ML-r2SCAN+rVV10 gives hexagonal MoS2(0001) deposited on ZrSiTe4(010) [Cmc21] (remark: this method failed a lab check) a work of separation W_sep of 0.21 J/m^2.
ML-r2SCAN predicts that Ba dissolved in Co (hcp) at 850 K has a grain boundary segregation free energy of -2.03 eV.